Estimates, from a fitted model

Each compound, then its ML-estimated volume per atom [Å³/atom]
In3ScCs: 31.5
LiPH6: 10.40
MgCsO: 27.4
Ag2TiZr3O9: 12.30
RbY0.7La0.3O2: 17.99
K3Dy2Br8: 33.5
PBi (Pm-3m): 25.3
TiAg8As4: 18.23
BaNaBiO3: 17.97
AsTeCl3F6: 20.3
Sr3Er2(NbS4)4: 22.1
TiMgH12O6F6: 9.18
Ce0.15FeSn0.85F6: 14.53
Fe5Ca6F6: 16.85
Y12ZrS15Cl10: 25.0
Ni2InK3O6: 14.31